ML estimates for known or invented materials (not calculations).

## tetragonal TbAsO4(110) on top of trigonal PtTe2(0001)
ML-r²SCAN+rVV10 results
remark: this method failed a lab check
work per unit area to separate the interface into two free surfaces: 0.4 J/m²

## P4/nmm BiOI(001) on Fm-3m MgO(100), fit 2
ML-r²SCAN+rVV10 results
remark: this method failed a lab check
work per unit area to separate the interface into two free surfaces: 0.3 J/m²

## hexagonal Zn(0001) on top of trigonal AlAsO4(01-12)
ML-r²SCAN+rVV10 results
remark: this method failed a lab check
work per unit area to separate the interface into two free surfaces: 0.7 J/m²

## hexagonal WC(11-20) on top of rhombohedral TlBiS2(10-14)
ML-r²SCAN+rVV10 results
remark: this method failed a lab check
work per unit area to separate the interface into two free surfaces: 2.2 J/m²

## cubic Li2Se(111) on top of cubic BP(110)
ML-r²SCAN+rVV10 results
remark: this method failed a lab check
work per unit area to separate the interface into two free surfaces: 0.3 J/m²

## cubic Rb2TeCl6(100) on top of cubic NaH(100), coincidence cell 2
ML-r²SCAN+rVV10 results
remark: this method failed a lab check
work per unit area to separate the interface into two free surfaces: 0.1 J/m²

## tetragonal TeO2(110) on top of orthorhombic Al2TiO5(010)
ML-r²SCAN+rVV10 results
remark: this method failed a lab check
work per unit area to separate the interface into two free surfaces: 0.7 J/m²

## cubic Co2FeAl(100) on top of cubic PtP2(100)
ML-r²SCAN+rVV10 results
remark: this method failed a lab check
work per unit area to separate the interface into two free surfaces: 4.0 J/m²

## cubic Si(111) on top of trigonal PtS2(0001)
ML-r²SCAN+rVV10 results
remark: this method failed a lab check
work per unit area to separate the interface into two free surfaces: 1.2 J/m²

## R-3m SmSI(0001) on P63mc ZnO(10-10)
ML-r²SCAN+rVV10 results
remark: this method failed a lab check
work per unit area to separate the interface into two free surfaces: 0.3 J/m²

## orthorhombic Ni2Si(100) on top of tetragonal Mo3B2(100)
ML-r²SCAN+rVV10 results
remark: this method failed a lab check
work per unit area to separate the interface into two free surfaces: 5.3 J/m²

## cubic C(100) on top of tetragonal CdGeAs2(100)
ML-r²SCAN+rVV10 results
remark: this method failed a lab check
work per unit area to separate the interface into two free surfaces: 2.6 J/m²

## cubic TiRu(110) on top of rhombohedral Bi2Se3(0001)
ML-r²SCAN+rVV10 results
remark: this method failed a lab check
work per unit area to separate the interface into two free surfaces: 2.2 J/m²

## Fm-3m Rh2P(100) on Cmce Bi2TeO6(010)
ML-r²SCAN+rVV10 results
remark: this method failed a lab check
work per unit area to separate the interface into two free surfaces: 2.4 J/m²

## hexagonal Ta5N6(0001) on top of tetragonal Ca2ZnN2(001)
ML-r²SCAN+rVV10 results
remark: this method failed a lab check
work per unit area to separate the interface into two free surfaces: 2.3 J/m²

## cubic NdCd(100) on top of cubic TbN(100)
ML-r²SCAN+rVV10 results
remark: this method failed a lab check
work per unit area to separate the interface into two free surfaces: 1.5 J/m²

## hexagonal Pd2Si(11-21) on top of rhombohedral NaInSe2(10-14)
ML-r²SCAN+rVV10 results
remark: this method failed a lab check
work per unit area to separate the interface into two free surfaces: 0.9 J/m²

## hexagonal WS2(0001) on top of rhombohedral InGaZnO4(11-20)
ML-r²SCAN+rVV10 results
remark: this method failed a lab check
work per unit area to separate the interface into two free surfaces: 0.4 J/m²

## cubic Pt(111) on top of tetragonal Mo2N(001), coincidence cell 2
ML-r²SCAN+rVV10 results
remark: this method failed a lab check
work per unit area to separate the interface into two free surfaces: 4.1 J/m²

## cubic Ag2O(110) on top of cubic CsPbBr3(100)
ML-r²SCAN+rVV10 results
remark: this method failed a lab check
work per unit area to separate the interface into two free surfaces: 0.8 J/m²

## rhombohedral Sb(01-15) on top of cubic La2O3(110)
ML-r²SCAN+rVV10 results
remark: this method failed a lab check
work per unit area to separate the interface into two free surfaces: 0.6 J/m²

## tetragonal ZrAl3(001) on top of hexagonal MoS2(0001)
ML-r²SCAN+rVV10 results
remark: this method failed a lab check
work per unit area to separate the interface into two free surfaces: 1.0 J/m²

## tetragonal CoGa3(100) on top of cubic SiC2N4(100)
ML-r²SCAN+rVV10 results
remark: this method failed a lab check
work per unit area to separate the interface into two free surfaces: 1.2 J/m²

## P-3m1 SnSe2(0001) on Pm-3m SrSnO3(100)
ML-r²SCAN+rVV10 results
remark: this method failed a lab check
work per unit area to separate the interface into two free surfaces: 0.5 J/m²